Surrogate-model predictions

Task: estimate the ML-HSE06 result for a Si–N defect pair (Si_{Ga}–N_{i}) in ZB GaAs.
Answer: binding energy (positive if they attract) (between neutral defects) 1.61 eV

Task: estimate the estimated HSE06 result for Ge on Si's site next to Na on Si's site in alpha-quartz SiO2 [P3221] (remark: shallow levels aren't counted).
Answer: transition level below conduction band (+2/+1) 7.47 eV

Q: What does ML-predicted HSE06 give for a P–Na defect pair (P_{Ga}–Na_{i}) in wurtzite GaN [P63mc]?
A: The binding energy (positive if they attract) (between neutral defects) is 0.54 eV.

Q: What does estimated HSE06 give for a S–Be defect pair (S_{C}–Be_{i}) in 4H-SiC?
A: The binding energy (positive if they attract) (between neutral defects) is 0.77 eV.